Calculated results with some random noise added

Within approximate HSE06, Hf-site Sc paired with Zr-site Y (Sc_Hf–Y_Zr) in monoclinic ordered Hf₀.₅Zr₀.₅O₂ (Pc, no. 7) (ordered alloy) (remark: the host may rearrange around Sc_Hf–Y_Zr(+1); the host may rearrange around Sc_Hf(+1)) is found to have a pairing energy ((Sc_Hf-Y_Zr)¹⁺ from Sc_Hf¹⁺ + Y_Zr⁰, energy cost of separating the pair) of 0.65 eV.